A fitted model's guesses for materials that may not exist.

ML-r2SCAN with HSE06 band edges run on Cu2B2SeS3 [C2], Br on Se's site, in the growth that favours it most (remark: further charges may be stable) finished: formation energy ΔEf with the Fermi level at the center of the bandgap = 2.11 eV
ML-r2SCAN with HSE06 band edges run on barytocalcite BaCa(CO₃)₂, substitutional nitrogen on the oxygen site, under the most favorable growth conditions for the defect (remark: further charges may be stable) finished: formation energy ΔEf with the Fermi level at the center of the bandgap = 2.01 eV
an ML model of the study of a defect (r2SCAN, against HSE06's band edges) run on Li₈TaNb₇O₂₄ (lithium tantalum niobium oxide) [R3, no. 146], substitutional hafnium on the niobium site (remark: further charges may be stable) finished: ΔEf of the defect at midgap under optimal growth conditions for its formation = -0.25 eV
ML-r2SCAN with HSE06 band edges run on Mg2Ge [Fm-3m], As on Ge's site, in the growth that favours it most (remark: further charges may be stable) finished: formation energy ΔEf with the Fermi level at the center of the bandgap = 0.01 eV
ML-r2SCAN+rVV10 with HSE06 band edges run on GaRhSe₃ (gallium rhodium selenide) [Pnma, no. 62], rhodium vacancy defect, under the most favorable growth conditions for the defect (remark: further charges may be stable) finished: formation energy ΔEf with the Fermi level at the center of the bandgap = 2.00 eV
ML-r2SCAN with HSE06 band edges run on BaY₆Mg₂O₁₂ (barium yttrium magnesium oxide) [P-6, no. 174], oxygen vacancy defect, under the most favorable growth conditions for the defect (remark: further charges may be stable) finished: formation energy ΔEf with the Fermi level at the center of the bandgap = -1.68 eV
an ML model of the study of a defect (r2SCAN, against HSE06's band edges) run on Al₂SeO₆ [P4₂/mnm, no. 136], gold at an interstitial site (remark: further charges may be stable) finished: ΔEf of the defect at midgap under optimal growth conditions for its formation = 7.63 eV
ML-r2SCAN with HSE06 band edges run on YCrNbO7 [R3m], interstitial Nb, in the growth that favours it most (remark: further charges may be stable) finished: formation energy ΔEf with the Fermi level at the center of the bandgap = 1.26 eV
ML-r2SCAN with HSE06 band edges run on NaCa2Si3O8(OH) [P-1], La on Ca's site, in the growth that favours it most (remark: further charges may be stable) finished: formation energy ΔEf with the Fermi level at the center of the bandgap = 0.72 eV
an ML model of the study of a defect (r2SCAN, against HSE06's band edges) run on orthorhombic AgInS₂, hydrogen at an interstitial site (remark: further charges may be stable) finished: ΔEf of the defect at midgap under optimal growth conditions for its formation = 0.97 eV
an ML model of the study of a defect (r2SCAN, against HSE06's band edges) run on InTa7O19 [P-6c2], interstitial C (remark: further charges may be stable) finished: ΔEf of the defect at midgap under optimal growth conditions for its formation = -1.77 eV
an ML model of the study of a defect (r2SCAN, against HSE06's band edges) run on Bi₂₄V₂O₄₁ (bismuth vanadium oxide) [P222, no. 16], substitutional lead on the bismuth site (remark: further charges may be stable) finished: ΔEf of the defect at midgap under optimal growth conditions for its formation = 0.22 eV
ML-r2SCAN+rVV10 with HSE06 band edges run on Ga₃AsSe₆ [P-1, no. 2], antisite selenium on the gallium sublattice, under the most favorable growth conditions for the defect (remark: further charges may be stable) finished: formation energy ΔEf with the Fermi level at the center of the bandgap = 1.01 eV
an ML model of the study of a defect (r2SCAN, against HSE06's band edges) run on NaTl₇U₂O₁₀ (sodium thallium uranium oxide) [P1, no. 1], substitutional fluorine on the oxygen site (remark: further charges may be stable) finished: ΔEf of the defect at midgap under optimal growth conditions for its formation = 0.29 eV
an ML model of the study of a defect (r2SCAN, against HSE06's band edges) run on Zn₂GaO₂N [Cmc2₁, no. 36], hydrogen at an interstitial site (remark: further charges may be stable) finished: ΔEf of the defect at midgap under optimal growth conditions for its formation = 0.50 eV
ML-r2SCAN+rVV10 with HSE06 band edges run on Cd₂ZnSe₃ (cadmium zinc selenide) [Imm2, no. 44], substitutional antimony on the selenium site, under the most favorable growth conditions for the defect (remark: further charges may be stable) finished: formation energy ΔEf with the Fermi level at the center of the bandgap = 1.20 eV
ML-r2SCAN with HSE06 band edges run on MgSn(BO3)2 [R-3], Ho on Mg's site, in the growth that favours it most (remark: further charges may be stable) finished: formation energy ΔEf with the Fermi level at the center of the bandgap = 0.23 eV
ML-r2SCAN with HSE06 band edges run on Mg₆TiO₈ (magnesium titanium oxide) [Fm-3m, no. 225], substitutional iridium on the magnesium site, under the most favorable growth conditions for the defect (remark: further charges may be stable) finished: formation energy ΔEf with the Fermi level at the center of the bandgap = 1.52 eV
ML-r2SCAN with HSE06 band edges run on La₂TiO₅ (lanthanum titanium oxide) [Pnma, no. 62], substitutional zirconium on the lanthanum site, under the most favorable growth conditions for the defect (remark: further charges may be stable) finished: formation energy ΔEf with the Fermi level at the center of the bandgap = -0.36 eV
ML-r2SCAN with HSE06 band edges run on Cu₂ZnSiSe₂S₂ [C2, no. 5], substitutional platinum on the zinc site, under the most favorable growth conditions for the defect (remark: further charges may be stable) finished: formation energy ΔEf with the Fermi level at the center of the bandgap = 1.63 eV
ML-r2SCAN+rVV10 with HSE06 band edges run on AlZnInTe4 [P2], Te on Al's site, in the growth that favours it most (remark: further charges may be stable) finished: formation energy ΔEf with the Fermi level at the center of the bandgap = 1.46 eV
an ML model of the study of a defect (r2SCAN, against HSE06's band edges) run on Li₁₁ZrAs₅ (lithium zirconium arsenide) [Cm, no. 8], hydrogen at an interstitial site (remark: further charges may be stable) finished: ΔEf of the defect at midgap under optimal growth conditions for its formation = 1.08 eV
ML-r2SCAN with HSE06 band edges run on olivine Co₂SiO₄, substitutional fluorine on the oxygen site, under the most favorable growth conditions for the defect (remark: further charges may be stable) finished: formation energy ΔEf with the Fermi level at the center of the bandgap = 1.19 eV
ML-r2SCAN with HSE06 band edges run on BaSnGe [Pnma], K on Ba's site, in the growth that favours it most (remark: further charges may be stable) finished: formation energy ΔEf with the Fermi level at the center of the bandgap = 0.28 eV
ML-r2SCAN with HSE06 band edges run on Ba4AgBiO6 [Cmcm], Ag vacancy, in the growth that favours it most (remark: further charges may be stable) finished: formation energy ΔEf with the Fermi level at the center of the bandgap = 0.09 eV
an ML model of the study of a defect (r2SCAN, against HSE06's band edges) run on In₂O₃ (indium oxide) [Ia-3, no. 206], zinc at an interstitial site (remark: further charges may be stable) finished: ΔEf of the defect at midgap under optimal growth conditions for its formation = -0.44 eV
ML-r2SCAN+rVV10 with HSE06 band edges run on SnGe₇Te₈ [R3m, no. 160], native germanium interstitial, under the most favorable growth conditions for the defect (remark: further charges may be stable) finished: formation energy ΔEf with the Fermi level at the center of the bandgap = 1.91 eV
an ML model of the study of a defect (r2SCAN+rVV10, against HSE06's band edges) run on CsGaTeSe [C2/c], interstitial H (remark: further charges may be stable) finished: ΔEf of the defect at midgap under optimal growth conditions for its formation = 1.77 eV
ML-r2SCAN with HSE06 band edges run on Cu₆Zn₃Sn₃Se₄S₈ [Cm, no. 8], substitutional nitrogen on the sulfur site, under the most favorable growth conditions for the defect (remark: further charges may be stable) finished: formation energy ΔEf with the Fermi level at the center of the bandgap = 2.66 eV
ML-r2SCAN+rVV10 with HSE06 band edges run on Sr₂SeS [R-3m, no. 166], native sulfur interstitial, under the most favorable growth conditions for the defect (remark: further charges may be stable) finished: formation energy ΔEf with the Fermi level at the center of the bandgap = 1.63 eV
an ML model of the study of a defect (r2SCAN, against HSE06's band edges) run on Ba2CaO3 [P-3m1], interstitial H (remark: further charges may be stable) finished: ΔEf of the defect at midgap under optimal growth conditions for its formation = 0.26 eV
ML-r2SCAN with HSE06 band edges run on LiGeBO₄ [I-4, no. 82], lithium vacancy defect, under the most favorable growth conditions for the defect (remark: further charges may be stable) finished: formation energy ΔEf with the Fermi level at the center of the bandgap = 0.73 eV